Estimated by a model fitted to DFT

* beta-Si3N4 (P63/m), Se on N's site next to Sn on Si's site: ML-hybrid DFT (HSE06) binding energy (positive if they attract) (Se_N(-1) + Sn_Si(-2) → Se_N–Sn_Si(-3)) 0.06 eV
* HZO (#7), (Li_Hf–Sb_Hf) defect complex, modeled as an ordered alloy: ML-hybrid DFT (HSE06) binding energy (positive if they attract) (between neutral defects) 3.54 eV
* zinc blende SiGe, (Crᵢ–Oᵢ) defect complex, modeled as an ordered alloy: ML-predicted hybrid DFT (HSE06) binding energy (positive if they attract) (between neutral defects) 0.54 eV
* monoclinic hafnia, (F_O–Si_O) defect complex: estimated hybrid DFT (HSE06) binding energy (positive if they attract) (F_O(+1) + Si_O(-2) → F_O–Si_O(-1)) 0.85 eV
* hexagonal germania, (W_Ge–Hᵢ) defect complex: estimated hybrid DFT (HSE06) binding energy (positive if they attract) (W_Ge(+2) + H_i(+1) → W_Ge–H_i(+3)) -1.11 eV
* rutile TiO2 (P42/mnm), Mg on Ti's site next to S on O's site: ML-predicted hybrid DFT (HSE06) binding energy (positive if they attract) (Mg_Ti(-2) + S_O(+8) → Mg_Ti–S_O(+6)) 1.37 eV
* InGaZnO4 (P2/m), Ba on Zn's site next to interstitial H, an ordered alloy: ML-estimated hybrid DFT (HSE06) binding energy (positive if they attract) (Fermi level at the conduction band's bottom) 0.31 eV
* monoclinic zirconium dioxide (#14), (Lu_Zr–Oᵢ) defect complex: ML-estimated hybrid DFT (HSE06) binding energy (positive if they attract) (Lu_Zr(-1) + O_i(-2) → Lu_Zr–O_i(-3)) -0.12 eV
* hafnium silicate (#141), (Al_Si–V_Hf) defect complex: estimated hybrid DFT (HSE06) binding energy (positive if they attract) (Al_Si(-1) + v_Hf(0) → Al_Si–v_Hf(-1)) 0.43 eV
* zirconium silicate (#141), (Nb_Si–Zn_Zr) defect complex: estimated hybrid DFT (HSE06) binding energy (positive if they attract) (between neutral defects) 4.51 eV
* wurtzite gallium nitride, (C_N–F_N) defect complex: surrogate hybrid DFT (HSE06) binding energy (positive if they attract) (C_N(-1) + F_N(0) → C_N–F_N(-1)) 0.42 eV
* zinc-blende ZnSe (F-43m), interstitial Co next to interstitial Li: estimated hybrid DFT (HSE06) binding energy (positive if they attract) (Co_i(+1) + Li_i(+1) → Co_i–Li_i(+2)) -0.26 eV